Machine-learning estimates, not calculations

According to surrogate HSE06, a defect pair of Si incorporated on the N sublattice and a vanadium interstitial defect in wurtzite gallium mononitride (remark: shallow levels aren't counted) has a (1+/0) charge transition level above the VBM of 2.64 eV.
At the surrogate HSE06 level, a defect pair of a C antisite on the Si site and a Cu interstitial defect in 4H-carborundum (No. 186) (remark: shallow levels aren't counted) shows a (1+/0) charge transition level above the VBM of 1.96 eV.
According to surrogate HSE06, a defect pair of Cu incorporated on the Si sublattice and a Cu interstitial defect in zircon-type hafnium(IV) silicate (remark: shallow levels aren't counted) has a (1−/2−) charge transition level above the VBM of 3.89 eV.
According to estimated HSE06, a defect pair of Ga incorporated on the Ti sublattice and a Co interstitial defect in rutile (titanium(IV) oxide) (remark: shallow levels aren't counted) has a (2+/1+) charge transition level above the VBM of 1.04 eV.